triclinic B14H10FNOS (#2) by ML-r2SCAN+rVV10 => effective hole mass 10 m0
orthorhombic BaSr2Hf6Pb3O18 (#31) by ML-r²SCAN => effective hole mass 1.2 m0
Na3Sc2V3O12 garnet by ML-r²SCAN => effective hole mass 4 m0
rhombohedral Y4Ge3SnO14 (#166) by ML-r²SCAN => effective hole mass 2.0 m0
tetragonal LiHfON (#109) by ML-r²SCAN => effective hole mass 0.7 m0
tetragonal Ca5Mg4V6O24 (#98) by ML-r2SCAN+U => effective hole mass 10 m0
RbCoZnH6 (P312) by ML-r²SCAN => effective hole mass 6 m0
Nd3TaO7 (Pnma) by ML-r²SCAN => effective hole mass 2.6 m0
trigonal Rb6SeO2 (#157) by ML-r2SCAN+rVV10 => effective hole mass 11 m0
monoclinic Pb3In2Cl8 (#12) by ML-r2SCAN+rVV10 => effective hole mass 1.7 m0
tetragonal TlVO3 (#139) by ML-r²SCAN => effective hole mass 1.3 m0
monoclinic AgAu2SiO6 (#15) by ML-r2SCAN+rVV10 => effective hole mass 4 m0
Ho3AsTe3 (P21/c) by ML-r2SCAN+rVV10 => effective hole mass 0.4 m0
monoclinic Ba3Bi2RuRh6Se5O12 (#15) by ML-r²SCAN => effective hole mass 4 m0
orthorhombic BeFeO(InO3) (#26) by ML-r2SCAN+U => effective hole mass 2.9 m0
monoclinic Mo3H7Br2NO2Cu (#14) by ML-r2SCAN+rVV10 => effective hole mass 7 m0
trigonal Y2BO3N (#156) by ML-r²SCAN => effective hole mass 2.8 m0
trigonal Li2CaTe2 (#164) by ML-r²SCAN => effective hole mass 0.6 m0
orthorhombic KTl2F7 (#65) by ML-r²SCAN => effective hole mass 5 m0
orthorhombic P3H6ClN3 (#62) by ML-r2SCAN+rVV10 => effective hole mass 4 m0
trigonal RbDyGa2Cl8 (#147) by ML-r2SCAN+rVV10 => effective hole mass 6 m0
Ag2Mg(SeO3)2 (C2/m) by ML-r²SCAN => effective hole mass 2.0 m0
MgCdTe2 (P-3m1) by ML-r²SCAN => effective hole mass 0.6 m0
orthorhombic Sr8CeMg7H26F8 (#71) by ML-r²SCAN => effective hole mass 1.9 m0
Li5NBr2 (P63cm) by ML-r²SCAN => effective hole mass 11 m0
rhombohedral LaDyAl2O6 (#155) by ML-r²SCAN => effective hole mass 1.8 m0
monoclinic Na3Pb2US6 (#12) by ML-r²SCAN => effective hole mass 1.4 m0
tetragonal Tl5Hg2At4Br5 (#140) by ML-r2SCAN+rVV10 => effective hole mass 1.0 m0
Ba4BiI5 (C2/m) by ML-r2SCAN+rVV10 => effective hole mass 1.1 m0
orthorhombic Cs2MoO2Cl4 (#36) by ML-r²SCAN => effective hole mass 6 m0
cubic CdGe(AlO3)2 (#201) by ML-r²SCAN => effective hole mass 4 m0
monoclinic Ag2HgTiTe2Se2 (#5) by ML-r2SCAN+rVV10 => effective hole mass 0.8 m0